At the ML-r²SCAN+rVV10 level, Be₃SiSb₂Te₂ (space group P4̄m2) shows a m_h of 0.32 m₀.